ML-HSE06 gives amorphous Ge34Sb3S47Se16 (remark: a learned potential made the glass) an estimated E_g (without band tails) of 2.6 eV. ML-HSE06 predicts that monoclinic RbSrAsO4 (space group P2_1, No. 4) has an ε_∞ of 2.7. ML-PBEsol gives tetragonal Cu2K4O (space group I4/mmm, No. 139) a modulus of rigidity (G) of 8 GPa. ML-r2SCAN predicts that tetragonal Ga5SbAs4 (space group I-4, No. 82) has a r2SCAN high-frequency relative permittivity of 12. ML-r²SCAN+rVV10 gives C7H12S2 (space group P21) an effective mass of holes of 7 m₀. ML-r2SCAN predicts that tetragonal Bi2PdO4 (space group P4/ncc, No. 130) has an isotopically pure average lattice thermal conductivity at 300 K (r2SCAN, BTE) of 5 W m-1 K-1. ML-r²SCAN+rVV10 with HSE06 band edges gives the Fm-3m barium fluoride (111)/I4/mmm Ca4Sb2O(001) interface a valence band lineup (BaF2 measured from Ca4Sb2O) of -6.3 eV. ML-RPBE gives the (110) surface of Ni2GeO6 (space group P42/mnm) a RPBE-calculated chlorine adsorption energy ΔE_Cl* of 0.4 eV. ML-r2SCAN predicts that the monoclinic In2SiO5 (1 0 0) surface (space group P2_1/c, No. 14) (from the bulk band edges) has an E_vac − E_VBM of 7.4 eV. ML-r2SCAN gives silicon(110) with a Hf2Cu overlayer, with Mo segregated at the interface an energy per unit interface area of 0.0 J m⁻². ML-r²SCAN+rVV10 gives P6_3/mmc potassium phosphide (0001)/Im-3m tantalum(100), fit 3 (remark: this method failed a lab check) a work of interfacial separation of 1.0 J m⁻². ML-r²SCAN+rVV10 gives glassy Ge–As–Se (25 at.% Ge, 39 at.% As and 36 at.% Se) (remark: a learned potential made the glass) a modulus of elasticity in tension of 25 GPa. ML-r2SCAN predicts that germanium(001) with a La3Se4 overlayer has an energy per unit interface area of 0.7 J m⁻². ML-r²SCAN+rVV10 predicts that amorphous Ge62Ti25Si13 oxide (remark: a learned potential made the glass) has a modulus of elasticity in tension of 52 GPa. ML-r2SCAN gives orthorhombic Lu(SiO3)Cl (space group Pnma, No. 62) an isotopically pure average lattice thermal conductivity at 300 K (r2SCAN, BTE) of 5 W m-1 K-1. ML-HSE06 predicts that Pu vacancy in CsPuMg7Hg2Se11 (space group Cmcm) (remark: further charges may be stable) has a (0/-1) thermodynamic transition level above the valence band edge of 0.6 eV.